AgScZrO4 in Imma
functional: ML-r²SCAN+rVV10
elastic constant (C11): 210 GPa